Estimates, from a fitted model

# ML-estimated Youngs modulus [GPa]; ML-estimated enthalpy of formation [eV/atom]; ML-estimated thermal conductivity k [W/(m K)]
BaScCuO3, 120 -2.84 2.20
Mg2.97Y0.03Sb2, 40 -0.50 1.58
CaCu6Ni7, 160 -0.06 61
Hf1.6Ni2Sn1.4, 190 -0.59 10.7
Sr7Zr13, 47 0.04 12.2
Ba6RuO8, 100 -2.62 1.45
H4HfC4N, 43 -0.22 2.94
Ti3Si0.1Sn0.9C2, 280 -0.86 33.7
Ta1.56Cr1.44, 220 -0.06 48.8
Ta0.85Ti0.15Si2, 350 -0.48 22.9
Ti4Co4Ge7, 220 -0.53 3.77
AlCrCu2, 140 -0.11 39.8
TaAuO4, 130 -1.81 6.1
Co7Ta6, 270 -0.24 8.6
Ti0.9Y0.1B2, 527 -1.04 72
TiAl12, 110 -0.15 30.4